Predictions of a model fitted to DFT for materials that may not exist (not simulated directly).

Calculations on DyRu3B2 [C2] with ML-DFT-r2SCAN yield a G of 93 GPa.
Calculations on Pa2TaV3Ga6O24 [I-4] with ML-DFT-r2SCAN yield a G of 57 GPa.
Calculations on Tl6SeS2 [P31m] with ML-r2SCAN+rVV10 yield a G of 9.5 GPa.
With ML-DFT-r2SCAN, we obtain for TiPt4P3 [Pnma] a G of 49 GPa.